Surrogate-model predictions

When the Ga–Na complex (Ga_Sb–Na_i) in cubic GaSb is calculated with estimated HSE (remark: shallow levels aren't counted), the ε(0/-1) − Ev is 0.03 eV.
We ran ML-HSE on the Na–vacancy complex (Na_Hf–V_Hf) in ferroelectric orthorhombic HfO2 and found that its association energy ((Na_Hf–V_Hf) (q = -3) from Na_Hf (q = -3) + V_Hf (q = 0), isolated defects minus complex) is 1.06 eV.
When Li on Sn's site next to Na on Sn's site in rutile SnO2 (space group P42/mnm) is calculated with estimated HSE, the association energy ((Li_Sn–Na_Sn) (q = +1) from Li_Sn (q = +1) + Na_Sn (q = 0), isolated defects minus complex) is 2.33 eV.
We ran ML-HSE on the La–Be complex (La_In–Be_i) in bixbyite In2O3 and found that its association energy ((La_In–Be_i) (q = +2) from La_In (q = 0) + Be_i (q = +2), isolated defects minus complex) is 0.18 eV.
When As on Be's site next to Ga on O's site in wurtzite BeO (space group P63mc) is calculated with ML-estimated HSE (remark: shallow levels aren't counted), the ε(-2/-4) − Ev is 8.1 eV.
We ran ML-HSE on the Al–As complex (Al_Ga–As_Ga) in wurtzite GaN and found that its association energy (neutral defects, isolated defects minus complex) is 0.06 eV.
When the Ca–Sn complex (Ca_Sc–Sn_Sc) in cubic Sc2O3 (space group Ia-3) is calculated with ML-HSE (remark: shallow levels aren't counted), the ε(0/-2) − Ev is 4.59 eV.
We ran ML-predicted HSE on Ca on Ga's site next to Si on Ga's site in zinc-blende GaAs (space group F-43m) and found that its association energy ((Ca_Ga–Si_Ga) (q = 0) from Ca_Ga (q = -1) + Si_Ga (q = +1), isolated defects minus complex) is 0.38 eV.